Estimated by a model fitted to DFT

surrogate HSE06 hybrid DFT run on α-GaN, La–Zn complex (La_Ga–Zn_Ga) finished: pairing energy (> 0 is attractive) for La_Ga[0] + Zn_Ga[0] → (La_Ga-Zn_Ga)[0] = 0.56 eV
ML-predicted HSE06 hybrid DFT run on zinc-blende InP, Ti–F complex (Ti_In–Fᵢ) finished: pairing energy (> 0 is attractive) for E_F = E_v + E_g/2 = 0.6 eV
estimated HSE06 hybrid DFT run on InGaZnO₄ (P2/m), Ca–vacancy complex (Ca_Zn–V_In), modeled as an ordered alloy finished: pairing energy (> 0 is attractive) for p-type limit, E_F = E_v = 1.14 eV
ML-estimated HSE06 hybrid DFT run on polar orthorhombic HfO₂ (Pca2₁), P–vacancy complex (P_Hf–V_O) finished: pairing energy (> 0 is attractive) for neutral pair from neutral constituents = 1.4 eV
ML-estimated HSE06 hybrid DFT run on HfSiO4 (I41/amd), In on Si's site next to P on O's site finished: pairing energy (> 0 is attractive) for E_F = E_v + E_g/2 = -0.09 eV
ML-predicted HSE06 hybrid DFT run on diamond cubic Si (Fd3̄m), B–Ga complex (B_Si–Ga_Si) finished: pairing energy (> 0 is attractive) for p-type limit, E_F = E_v = 0.2 eV
estimated HSE06 hybrid DFT run on wurtzite AlN (P6₃mc), Be–Re complex (Be_Al–Re_Al) finished: pairing energy (> 0 is attractive) for Be_Al[0] + Re_Al[2+] → (Be_Al-Re_Al)[2+] = 0.98 eV
ML-estimated HSE06 hybrid DFT run on 4H-SiC, B–Pd complex (B_Si–Pd_C) finished: pairing energy (> 0 is attractive) for B_Si[-] + Pd_C[0] → (B_Si-Pd_C)[-] = 1.48 eV
ML-HSE06 hybrid DFT run on zinc-blende ZnTe, Ta–Li complex (Ta_Zn–Liᵢ) finished: pairing energy (> 0 is attractive) for Ta_Zn[0] + Liᵢ[+] → (Ta_Zn-Liᵢ)[+] = 0.18 eV
surrogate HSE06 hybrid DFT run on cubic diamond (C), Al–O complex (Al_C–Oᵢ) finished: pairing energy (> 0 is attractive) for neutral pair from neutral constituents = 2.07 eV
ML-predicted HSE06 hybrid DFT run on theta-Al₂O₃, Sb–Ta complex (Sb_Al–Ta_Al) finished: pairing energy (> 0 is attractive) for Sb_Al[0] + Ta_Al[0] → (Sb_Al-Ta_Al)[0] = 0.84 eV
ML-predicted HSE06 hybrid DFT run on MgO (Fm-3m), As on O's site next to K on Mg's site finished: pairing energy (> 0 is attractive) for As_O[3+] + K_Mg[+] → (As_O-K_Mg)[4+] = 3.95 eV